As<sub>8</sub>Sc<sub>7</sub>Zr in Fm-3m was studied in ML-DFT (r2SCAN) (remark: without LO-TO splitting), where its top zone-centre optical mode equals 287 cm^-1.
Within ML-r2SCAN+rVV10, Hg<sub>4</sub>Se<sub>4</sub>W in Cc (remark: without LO-TO splitting) is found to have a top zone-centre optical mode of 287 cm^-1.
Mg<sub>6</sub>O<sub>8</sub>Si in F-43m was studied in ML-r2SCANh (remark: without LO-TO splitting), where its top zone-centre optical mode equals 763 cm^-1.
Within ML-r2SCAN+rVV10, Ca<sub>2</sub>CuSbTe in P6<sub>3</sub>/mmc (remark: without LO-TO splitting) is found to have a top zone-centre optical mode of 244 cm^-1.